At the ML-r2SCAN meta-GGA level, KBaNb2O6H (100) (space group Immm, orthorhombic) (from the bulk band edges) shows an IP of 4.57 eV.

According to ML-r2SCAN+rVV10, KBeCrS3 (001) (space group Cmcm, orthorhombic) (from the bulk band edges) has an IP of 4.98 eV.